# Properties predicted by machine learning for real and hypothetical materials (not calculations)

## La2Rh4Ge3Sn in P-4m2
ML-r2SCAN results
resistivity × MFP along the best axis: 12 ×10⁻¹⁶ Ω m²

## CoZn2 in C2/c
ML-r2SCAN results
resistivity × MFP along the best axis: 16 ×10⁻¹⁶ Ω m²

## Ca2AgAu3Ga4 in Pmmm
ML-r2SCAN results
resistivity × MFP along the best axis: 10 ×10⁻¹⁶ Ω m²

## Sr2Pt3Si6 in P-62m
ML-r2SCAN results
resistivity × MFP along the best axis: 14 ×10⁻¹⁶ Ω m²

## V2Rh8As in P321
ML-r2SCAN results
resistivity × MFP along the best axis: 15 ×10⁻¹⁶ Ω m²

## Fe3IrBi2 in Pmc21
ML-r2SCAN results
resistivity × MFP along the best axis: 17 ×10⁻¹⁶ Ω m²

## Zn4CuAl3 in Pbcm
ML-r2SCAN results
resistivity × MFP along the best axis: 9 ×10⁻¹⁶ Ω m²

## ThZr3N in P-62m
ML-r2SCAN results
resistivity × MFP along the best axis: 15 ×10⁻¹⁶ Ω m²

## ScAlB3 in Cmcm
ML-r2SCAN results
resistivity × MFP along the best axis: 10 ×10⁻¹⁶ Ω m²

## Sc2Al23Fe22 in R-3
ML-r2SCAN results
resistivity × MFP along the best axis: 27 ×10⁻¹⁶ Ω m²

## Ni2Cu2Au3 in P-1
ML-r2SCAN results
resistivity × MFP along the best axis: 10 ×10⁻¹⁶ Ω m²

## MgNiSi3 in Cmmm
ML-r2SCAN results
resistivity × MFP along the best axis: 12 ×10⁻¹⁶ Ω m²

## PrAuGa3 in I4mm
ML-r2SCAN results
resistivity × MFP along the best axis: 18 ×10⁻¹⁶ Ω m²

## CrFe5Au4 in P4/mmm
ML-r2SCAN results
resistivity × MFP along the best axis: 9 ×10⁻¹⁶ Ω m²

## Sm2AuRu2 in C2/c
ML-r2SCAN results
resistivity × MFP along the best axis: 19 ×10⁻¹⁶ Ω m²

## CaSc4Ag6Au in C2/c
ML-r2SCAN results
resistivity × MFP along the best axis: 16 ×10⁻¹⁶ Ω m²

## Ti4Nb3As in P4/mmm
ML-r2SCAN results
resistivity × MFP along the best axis: 12 ×10⁻¹⁶ Ω m²

## La6Zn2In in Immm
ML-r2SCAN results
resistivity × MFP along the best axis: 29 ×10⁻¹⁶ Ω m²

## Pd4RhAg5 in P-1
ML-r2SCAN results
resistivity × MFP along the best axis: 12 ×10⁻¹⁶ Ω m²

## Ca3Al2Zn9Ag2 in P4mm
ML-r2SCAN results
resistivity × MFP along the best axis: 10 ×10⁻¹⁶ Ω m²

## CaLaBi in I4/mmm
ML-r2SCAN+rVV10 results
resistivity × MFP along the best axis: 21 ×10⁻¹⁶ Ω m²

## Mg2W3Si4 in P21/c
ML-r2SCAN results
resistivity × MFP along the best axis: 28 ×10⁻¹⁶ Ω m²

## La8CaAg2 in Immm
ML-r2SCAN results
resistivity × MFP along the best axis: 20 ×10⁻¹⁶ Ω m²

## Ru2PtPd in Pmmm
ML-r2SCAN results
resistivity × MFP along the best axis: 4.9 ×10⁻¹⁶ Ω m²

## Nb3Os2Ir3 in P42/n
ML-r2SCAN results
resistivity × MFP along the best axis: 10 ×10⁻¹⁶ Ω m²

## Y2AlAu8 in Immm
ML-r2SCAN results
resistivity × MFP along the best axis: 14 ×10⁻¹⁶ Ω m²

## CuPd6Zn5 in Cmmm
ML-r2SCAN results
resistivity × MFP along the best axis: 9 ×10⁻¹⁶ Ω m²

## PrRh2Ge4 in P-6m2
ML-r2SCAN results
resistivity × MFP along the best axis: 16 ×10⁻¹⁶ Ω m²

## ordered VW0.75Mo0.25 in Pmmm
ML-r2SCAN results
resistivity × MFP along the best axis: 5.4 ×10⁻¹⁶ Ω m²

## Ca3La3Mg2Zn2Sn7Ir7 in P2/m
ML-r2SCAN results
resistivity × MFP along the best axis: 17 ×10⁻¹⁶ Ω m²

## Sr3Rh2Ni4 in C2/m
ML-r2SCAN results
resistivity × MFP along the best axis: 17 ×10⁻¹⁶ Ω m²

## TiRh3Mn4 in P4/mmm
ML-r2SCAN results
resistivity × MFP along the best axis: 18 ×10⁻¹⁶ Ω m²